Estimates from a network trained on simulations for real and hypothetical materials (not simulated directly).

With ML-r2SCAN meta-GGA, we obtain for the (110) surface plane of Ag4Zn5Al6La3 (No. 217) an electron work function of 3.77 eV.
Calculations on Ru(0001) on GaN(11−20) (wurtzite structure) with ML-r2SCAN+rVV10 (remark: this method failed a lab check) yield an interfacial cleavage energy of 2.46 J m⁻².
Calculations on an isolated Au solute atom in Al (No. 225) with ML-r2SCAN meta-GGA yield a dissolution energy from the elemental solute of -0.47 eV.
With ML-r2SCAN meta-GGA, we obtain for Mo3S4 on top of O-terminated diamond(100) an interface energy E_int of -1.46 J m⁻².
Calculations on Ag2Mo3Te3O16 (R3m) with ML-r2SCAN meta-GGA yield a ΔEf of -1.45 eV atom⁻¹.
With ML-r2SCAN and r2SCAN+rVV10, we obtain for LaYSiTe6Pt (No. 12) a static εr of 16.7.
Calculations on KBTe2 (No. 166) with ML-r2SCAN meta-GGA yield a rigidity modulus of 5.5 GPa.
Calculations on non-crystalline W17.3Y9.7Al9O32N32 with ML-r2SCAN+rVV10 (remark: a learned potential made the glass) yield a density ρ of 6.63 g/cm^3.
Calculations on interstitial H in Sr2InNbO6 (P21/c) (in the growth that favours it most) with ML-r2SCAN with HSE06 band edges (remark: further charges may be stable) yield a formation energy for EF in the middle of the band gap of 0.76 eV.
With ML-r2SCAN meta-GGA, we obtain for Pt3Re in contact with a-ZrO2 (remark: a learned potential made the glass; this method failed a lab check) an effective work function of 4.83 eV.
Calculations on the (221) surface of Sc6Pd (Cmcm) with ML-r2SCAN meta-GGA yield an electron work function of 3.45 eV.
Calculations on Cr2C (No. 62) with ML-GGA-PBEsol yield a room-temperature resistivity of 74 μΩ-cm.